Calculated results with some random noise added

With approximate hybrid DFT (HSE06), we obtain for C on N's site next to Ge on Si's site in beta-Si3N4 (P63/m) a transition level above valence band (0/-1) of 1.91 eV.